{"formula": "BaCoO3", "sg": "P63/mmc, No. 194", "xc": "ML-r2SCAN+U", "high-frequency dielectric constant ε∞": 5.7}
{"formula": "LaTiSbO6", "sg": "P-31c", "xc": "ML-HSE06 hybrid DFT", "high-frequency dielectric constant ε∞": 4.0}
{"formula": "ordered Sn0.4Ge0.6O2", "sg": "P-43m, No. 215", "xc": "ML-HSE06, on the structure from r2SCAN+rVV10", "high-frequency dielectric constant (HSE06)": 3.3}
{"formula": "ZnSiP2", "sg": "I-42d", "xc": "ML-r2SCAN meta-GGA", "high-frequency dielectric constant ε∞": 9}
{"formula": "BaP2O6", "sg": "P-31m, No. 162", "xc": "ML-r2SCAN meta-GGA", "r2SCAN-calculated ε_inf": 3.0}
{"formula": "Bi2CdFe2O8(OF)2", "sg": "P21/c, No. 14", "xc": "ML-PBEsol+U, on the structure from r2SCAN+U", "high-frequency dielectric constant ε∞": 7.2}
{"formula": "AuGaZrO4", "sg": "P31m, No. 157", "xc": "ML-HSE06, on the structure from r2SCAN", "high-frequency dielectric constant (HSE06)": 4.7}
{"formula": "ZnAl3AsTe4", "sg": "P1, No. 1", "xc": "ML-r2SCAN and r2SCAN+rVV10", "high-frequency dielectric constant ε∞": 7.6}
{"formula": "Sc2In2Se3N2", "sg": "P21/c", "xc": "ML-r2SCAN meta-GGA", "high-frequency dielectric constant ε∞": 7.7}
{"formula": "Cs3Li2YBr2F6", "sg": "P-3m1, No. 164", "xc": "ML-r2SCAN meta-GGA", "high-frequency dielectric constant ε∞": 2.5}
{"formula": "Cs2MnF4", "sg": "I4/mmm, No. 139", "xc": "ML-r2SCAN meta-GGA", "high-frequency dielectric constant ε∞": 2.4}
{"formula": "Ga3TaO7", "sg": "Amm2, No. 38", "xc": "ML-r2SCAN and HSE06", "high-frequency dielectric constant ε∞": 3.7}
{"formula": "K6Si2O7", "sg": "P-421m, No. 113", "xc": "ML-r2SCAN meta-GGA", "high-frequency dielectric constant ε∞": 2.4}
{"formula": "Ho2ScGeO6", "sg": "Pca21, No. 29", "xc": "ML-HSE06 hybrid DFT", "high-frequency dielectric constant ε∞": 4.0}
{"formula": "Ag2FeTiS4", "sg": "P-42m", "xc": "ML-r2SCAN+U and PBEsol+U", "high-frequency dielectric constant ε∞": 7.6}
{"formula": "double perovskite Sr2InTaO6", "xc": "ML-r2SCAN meta-GGA", "high-frequency dielectric constant ε∞": 4.1}
{"formula": "Ac6FeSi2S14", "sg": "P3, No. 143", "xc": "ML-HSE06 hybrid DFT", "high-frequency dielectric constant ε∞": 5.6}
{"formula": "Ag2FeO2", "sg": "P43212, No. 96", "xc": "ML-HSEsol", "high-frequency dielectric constant ε∞": 6.4}
{"formula": "ordered In0.2Al0.8As", "sg": "C2, No. 5", "xc": "ML-r2SCAN meta-GGA", "r2SCAN-calculated ε_inf": 9}
{"formula": "MgFeSb4O12", "sg": "Cmmm, No. 65", "xc": "ML-HSE06 hybrid DFT", "high-frequency dielectric constant ε∞": 3.9}
{"formula": "BeMoO4", "sg": "I-4, No. 82", "xc": "ML-r2SCAN meta-GGA", "r2SCAN-calculated ε_inf": 2.6}
{"formula": "Zn5Cd4P5Se4Br4", "sg": "P2/c, No. 13", "xc": "ML-r2SCAN meta-GGA", "r2SCAN-calculated ε_inf": 6.2}
{"formula": "Cu5O4", "sg": "P2/m", "xc": "ML-HSE06, on the structure from r2SCAN+U", "high-frequency dielectric constant ε∞": 6.1}
{"formula": "B2AsP", "sg": "I-42d, No. 122", "xc": "ML-HSE06 hybrid DFT", "high-frequency dielectric constant ε∞": 9}
{"formula": "Al6O3N4", "sg": "P31m, No. 157", "xc": "ML-r2SCAN meta-GGA", "r2SCAN-calculated ε_inf": 3.5}
{"formula": "La2Pt2O7", "sg": "Fd-3m, No. 227", "xc": "ML-HSE06 hybrid DFT", "high-frequency dielectric constant ε∞": 5.9}
{"formula": "Sr4Mg3Nb2Ge2O16", "sg": "P21, No. 4", "xc": "ML-r2SCAN meta-GGA", "high-frequency dielectric constant ε∞": 3.7}
{"formula": "NaAsF6", "sg": "R-3, No. 148", "xc": "ML-r2SCAN meta-GGA", "r2SCAN-calculated ε_inf": 1.9}
{"formula": "FrMgP", "sg": "P4/nmm, No. 129", "xc": "ML-r2SCAN and r2SCAN+rVV10", "high-frequency dielectric constant ε∞": 6.3}
{"formula": "InGa7O12", "sg": "P-1", "xc": "ML-r2SCAN meta-GGA", "high-frequency dielectric constant ε∞": 3.8}
{"formula": "CuHfO3", "sg": "C2/m, No. 12", "xc": "ML-HSE06, on the structure from r2SCAN+U", "high-frequency dielectric constant ε∞": 4.2}
{"formula": "C8H12Cl6N6O2Sn", "sg": "P-1", "xc": "ML-r2SCAN and r2SCAN+rVV10", "high-frequency dielectric constant ε∞": 2.9}